Q: What does ML-DFT-r2SCAN give for rhombohedral Ba₄Se₃O [R3m]?
A: The clamped-ion permittivity ε_∞ computed with the r2SCAN functional is 4.4.

Task: estimate the ML-DFT-r2SCAN result for cubic LaPd₄Zn [F4̄3m].
Answer: shear modulus μ 33 GPa

Task: estimate the ML-r²SCAN+rVV10 result for a-(HfO₂)₀.₆₉₇(SiO₂)₀.₂₇₇(La₂O₃)₀.₀₂₆ (remark: a learned potential made the glass).
Answer: mass per unit volume 7.3 g/cm^3

Q: What does ML-DFT-HSE06 give for monoclinic Li₄TiPtO₆ [C2]?
A: The predicted energy gap is 3.9 eV.

Q: What does ML-DFT-r2SCAN give for LaPd₅ on Si(110), with interfacial Pt?
A: The γ_int is -1.2 J/m².

Task: estimate the ML-r²SCAN+rVV10 with HSE06 band edges result for single-layer GaS in contact with Sn(101) (remark: this method failed a lab check).
Answer: electron barrier height 0.6 eV

Q: What does ML-r²SCAN+rVV10 give for orthorhombic AgBi₂AsS₅ [Cmc2₁]?
A: The m_h* is 0.8 mₑ.

Q: What does ML-r²SCAN+rVV10 give for single-layer GaS in contact with TiN(110)?
A: The ideal work of separation (unrelaxed) is 1.9 J/m².